Surrogate-model predictions (not simulated directly):

amorphous P82H18 at 2.467 g/cm³
functional: ML-r2SCAN+rVV10
remark: a learned potential made the glass
Young's modulus: 87 GPa

tetragonal Co4 Si7 V4 (I4/mmm)
functional: ML-r2SCAN meta-GGA
remark: without LO-TO splitting
top optical phonon: 511 cm-1

MnFe2GeO6 (R3)
functional: ML-r2SCAN+U and HSE06
static permittivity: 16

Sn2OBrF (P-1), at 300 K
functional: ML-r2SCAN meta-GGA
isotopically pure lattice thermal conductivity: 1.0 W/(m K)

Sr2BaSbP (Cmc21), (110) surface
functional: ML-r2SCAN+rVV10
surface energy: 0.7 J/m2

amorphous Nb49Y29Si22 oxide
functional: ML-r2SCAN meta-GGA
remark: a learned potential made the glass
static dielectric constant: 16

As₄₇Se₂₀Te₃₃ glass
functional: ML-r2SCAN with HSE06's shift
remark: a learned potential made the glass; this method failed a lab check
predicted Tauc gap: 0.9 eV

monoclinic O6 Sr2 W1 Y1 (P2₁/c)
functional: ML-HSE06 hybrid DFT
electronic permittivity: 4.4

(11̄0)-oriented triclinic Br1 Mo1 O4 Pr1 surface (P1̄)
functional: ML-r2SCAN meta-GGA
surface energy: 0.4 J/m2

As₃Si₈₈Te₉ glass
functional: ML-r2SCAN+rVV10
remark: a learned potential made the glass
Young's modulus: 83 GPa

(011)-oriented orthorhombic H2 Hf1 Se1 surface (Pmmn)
functional: ML-r2SCAN meta-GGA
ionization energy: 5.7 eV

Ge₁₂Sb₃₁Se₃₁Te₂₆ glass
functional: ML-r2SCAN+D3
remark: a learned potential made the glass
formation energy: -0.1 eV/atom

hexagonal C3 La3 Ni2 Pt1 (P6̄2m)
functional: ML-r2SCAN meta-GGA
bulk modulus: 113 GPa

monoclinic Mo4 Ru1 (C2/m)
functional: ML-r2SCAN meta-GGA
energy of formation: 0.0 eV/atom

orthorhombic Cr3 F2 Ga1 O6 Se2 (Pnma)
functional: ML-r2SCAN+rVV10
energy of formation: -2.0 eV/atom

monolayer ZrSe2 on VTe2
functional: ML-r2SCAN+rVV10
unrelaxed work of separation: 0.3 J/m²